Surrogate-model predictions

wurtzite GaN, Mg on Ga's site next to Ta on Ga's site by estimated HSE06 → binding energy (positive if they attract) (Mg_Ga(-1) + Ta_Ga(+1) → Mg_Ga–Ta_Ga(0)) 0.62 eV
monoclinic HfO2 (space group P2_1/c), interstitial vanadium atom complexed with a Lu substitutional on Hf by ML-estimated HSE06 → binding energy (positive if they attract) (Lu_Hf(-1) + vanadium_i(0) → Lu_Hf–vanadium_i(-1)) 0.2 eV
wurtzite ZnO, extra, interstitial Zn atom beside Mo replacing a Zn atom by ML-estimated HSE06 → binding energy of the neutral pair 0.19 eV
bulk 2H-WSe2, Al on W's site next to Ta on W's site by ML-predicted HSE06 → binding energy of the pair in charge state -3 -0.89 eV
anatase TiO2, Al substituting for Ti next to In in place of one Ti atom by ML-HSE06 → energy lowering upon pairing, Al_Ti(0) + In_Ti(0) → Al_Ti–In_Ti(0) 0.7 eV
HfZrO4 (space group Pc), nearest-neighbor pair of a Mn atom at an interstitial site and a Fe_i interstitial, an ordered alloy by ML-predicted HSE06 → binding energy of the complex formed via Fe_i(+2) + Mn_i(+2) → Fe_i–Mn_i(+4) -0.29 eV
diamond cubic Si (space group Fd-3m), substitutional Ag on the Si sublattice paired with N at a Si site by estimated HSE06 → energy lowering upon pairing, Ag_Si(0) + N_Si(0) → Ag_Si–N_Si(0) 1.88 eV
cubic diamond (C), complex of a N_C substitution and Zn at a C site by ML-predicted HSE06 → binding energy of the -1 complex 4.52 eV
monoclinic ZrO2, substitutional I on the O sublattice next to Ti on the Zr site by ML-predicted HSE06 → binding energy for E_F pinned at the host's own trapped hole's level 1.09 eV
bulk 2H-MoS2, Ga_Mo-O_S pair by surrogate HSE06 → stabilization energy of the pair in Ga_Mo(0) + O_S(0) → Ga_Mo–O_S(0) 0.31 eV
sinoite (Si2N2O), Na replacing a Si atom beside Cl on the O site by ML-estimated HSE06 → equilibrium binding energy at mid-gap 3.35 eV
rock-salt MgO, complex of substitutional Cl on the O sublattice and Y in place of one Mg atom by surrogate HSE06 → binding energy evaluated at mid-gap -0.55 eV
β-Ga2O3 (space group C2/m), Lu at a site normally held by Ga in the first coordination shell of the Si_Ga substitutional defect by ML-predicted HSE06 → binding energy (attraction positive) for Lu_Ga(0) + Si_Ga(+1) → Lu_Ga–Si_Ga(+1) 0.08 eV
α-SnO (space group P4/nmm), substitutional Y on the Sn site immediately neighbouring one N atom in place of a host O atom by ML-estimated HSE06 → pair binding energy for a Fermi level at the valence band's top 0.33 eV
theta-Al2O3 (space group C2/m), extra, interstitial carbon atom next to interstitial hydrogen by surrogate HSE06 → complex binding energy, C_i(+1) + H_i(+1) → C_i–H_i(+2) -0.36 eV
cubic CaF2, Sn occupying one Ca site paired with one Cu atom in place of a host Ca atom at nearest-neighbour distance by ML-predicted HSE06 → binding energy (positive if they attract) (Cu_Ca(0) + Sn_Ca(+2) → Cu_Ca–Sn_Ca(+2)) 0.47 eV